* film of NiAl(110) on MoSi-terminated W5Si3-type Mo$_{5}$Si$_{3}$(110): ML-r²SCAN+rVV10 (remark: this method failed a lab check) work of separation (WoS) 3.64 J/m2
* Zr6UV2Ge6 (P1): ML-r²SCAN+rVV10 K$_{0}$ 129 GPa
* TiNbSbO$_{6}$ (P3m1), (01$\bar{1}$2) surface plane: ML-r2SCAN surface formation energy 0.64 J/m2
* Ba$_{0.5}$Sr$_{0.5}$Sn$_{0.25}$Ge$_{0.75}$O$_{3}$/KNbO$_{3}$ heterojunction on a (001) GdScO$_{3}$ substrate: an ML model of a dielectric-dependent hybrid+SOC (remark: this method failed a lab check) CBO (KNbO$_{3}$ relative to Ba$_{0.5}$Sr$_{0.5}$Sn$_{0.25}$Ge$_{0.75}$O$_{3}$) 0.69 eV
* Cr3Ni on amorphous Al2O3: ML-r2SCAN (remark: a learned potential made the glass; this method failed a lab check) eWF 4.20 eV
* Tl$_{3}$NdBr$_{6}$ (R$\bar{3}$), (0001) surface plane: ML-r²SCAN+rVV10 surface formation energy 0.17 J/m2
* film of CdW on a-HfO$_{2}$: ML-r2SCAN (remark: a learned potential made the glass; this method failed a lab check) eWF 3.81 eV
* Hf$_{3}$Zr$_{4}$TiP$_{8}$ (R$\bar{3}$m): ML-r2SCAN estimated E$_{g}$ 0.00 eV
* amorphous 94.7SiO$_{2}$-5.3Nb$_{2}$O$_{5}$ (mol%): ML-r²SCAN with HSE06's shift (remark: a learned potential made the glass; this method failed a lab check) estimated Tauc optical gap 5.30 eV
* SrGe$_{2}$O$_{5}$ (Cmcm): ML-r2SCAN electronic part of the relative permittivity at the r²SCAN level 3.61
* Sr$_{2}$ScTiW$_{3}$O$_{13}$ (P$\bar{1}$): ML-r²SCAN+U and HSE06 high-frequency relative permittivity 4.56
* Ra$_{2}$SrCa$_{2}$Mg$_{2}$Si$_{2}$S$_{11}$ (Cmcm): ML-HSE06 high-frequency relative permittivity 4.54
* amorphous Fe$_{60}$Si$_{26}$Y$_{14}$: ML-r2SCAN (remark: a learned potential made the glass) density (d) 6.03 g cm⁻³
* film of Ru(0001) on FeSi-type CoSi(110): ML-r²SCAN+rVV10 (remark: this method failed a lab check) work of separation (WoS) 4.27 J/m2
* CuNb2Se6 (Pbcn): ML-r²SCAN, quasi-harmonic to first order r²SCAN orientation-averaged coefficient of linear thermal expansion at room temperature 12.9 10⁻⁶/K
* Cu$_{63}$Sn (Fm$\bar{3}$m), (111) surface plane: ML-r2SCAN surface formation energy 1.50 J/m2